Surrogate-model predictions

## monoclinic HfO2, 1NN complex of the Ti-on-Hf substitution with W occupying one Hf site
ML-predicted HSE06 results
binding energy for all-neutral constituents: 0.12 eV